Surrogate-model predictions for real and hypothetical materials:

[ML-DFT (r2SCAN)] Sn4RuCa in I4/mcm, #140: bulk modulus = 75 GPa
[ML-DFT (r2SCAN)] Nb4SrEu in P6/mmm, #191: bulk modulus = 61 GPa